Estimates, from a fitted model

For each compound: ML-estimated thermal conductivity k [W/mK]; ML-estimated volume per atom V₀ [Å³]; ML-estimated ΔH_f [eV/atom]
Li4SiS4 (lithium orthothiosilicate) = 2.84, 18.07, -1.38
Y3Se4 (yttrium selenide) = 3.37, 24.6, -2.13
V2InHS6 = 1.22, 19.41, -0.74
Cs2SiS3 = 0.76, 32.9, -1.39
BaAl2GeS6 = 1.01, 23.3, -1.37
GdNiO = 8.5, 14.72, -1.99
IrNdSe4 (iridium neodymium selenide) = 2.38, 22.4, -1.05
YPdC (yttrium palladium carbide) = 12.2, 16.18, -0.61
Na8TiS6 (sodium titanium sulfide) (Pna21) = 1.48, 22.5, -1.36
K8GeSe6 = 0.90, 32.5, -1.24
KBiGeSe4 = 0.58, 29.6, -0.60
Ca2YVO6 (calcium yttrium vanadium oxide) = 3.04, 13.54, -3.28
Zr7MgN10 (zirconium magnesium nitride) = 5.8, 12.07, -1.75
CsCd2IBr4 = 0.362, 35.7, -1.26
Y3Fe5S12 (yttrium iron sulfide) = 2.91, 19.79, -1.23
C0.9114Ga0.0186Ta = 37.1, 11.13, -0.72
Ta2Pt3O11 (tantalum platinum oxide) = 12.9, 11.19, -1.65
Br3MgNa (Pm-3m) = 0.90, 26.8, -1.85
Li2.45As0.6Se0.55 = 2.65, 16.77, -1.05
HoAs2Pt2 = 13.3, 17.91, -0.90
NaGdSe2 (sodium gadolinium selenide) (Fm-3m) = 2.20, 26.1, -1.90
GaO = 20.1, 14.67, -1.99
NaSiSn2AlO8 = 2.50, 11.84, -2.53
KCdBi intermetallic = 1.34, 34.8, -0.36